Estimates, from a fitted model

Each compound, then its ML-estimated linear thermal expansion coefficient [10⁻⁶ K⁻¹]
Al3As5BaCa2, 11.1
SeI4, 42.9
YbGeCo, 13.4
Mo2B3, 6.0
CuAg3Se3, 16.8
MgBa2NiGe2, 16.4
AgAlC4H12, 25.3
Na2CdSnSe4, 19.4